Sc6RuAl (I4/mmm), (101) surface by ML-DFT-r2SCAN → work function 3.27 eV